Au1 Pt3 Sr2 Zn4 (P321) | ML-r2SCAN | reflectance at 550 nm: 60.1 %
Ta5IrSi2 (I4/mcm) | ML-r2SCAN | reflectance at 550 nm: 52.9 %
La2AlZn4In2Ga8Cu (C2/m) | ML-r2SCAN | reflectance at 550 nm: 70.6 %
Al6 Au1 Pt2 (Immm) | ML-r2SCAN | reflectance at 550 nm: 74.0 %
Eu9Zn12Cu38Ni6 (P6/mmm) | ML-r2SCAN | reflectance at 550 nm: 63.3 %
Na3Ca2ZrO6 (C2/m) | ML-r2SCAN | reflectance at 550 nm: 5.8 %
Ba1 Cu2 Sn2 (I4/mmm) | ML-r2SCAN | reflectance at 550 nm: 48.0 %
Al5 Ge2 Hf1 (I4/mmm) | ML-r2SCAN | reflectance at 550 nm: 68.8 %
Rh4 Ti3 Y1 (R-3m) | ML-r2SCAN | reflectance at 550 nm: 48.0 %
Sb12 V1 (R-3m) | ML-r2SCAN | reflectance at 550 nm: 68.9 %
Ga3PtIn3Ge2 (P-62m) | ML-r2SCAN | reflectance at 550 nm: 76.1 %
C2 Ga2 Mn3 Nb1 (P3m1) | ML-r2SCAN | reflectance at 550 nm: 53.2 %
Mg1 Ru6 V5 (Immm) | ML-r2SCAN | reflectance at 550 nm: 64.0 %
B5 Cu1 Ir2 W2 (Imm2) | ML-r2SCAN | reflectance at 550 nm: 52.1 %
Au3 In1 Ru1 (Cmcm) | ML-r2SCAN | reflectance at 550 nm: 55.3 %
Hf1 In2 Si1 Te4 Y4 (P4/nmm) | ML-r2SCAN+rVV10 | reflectance at 550 nm: 36.6 %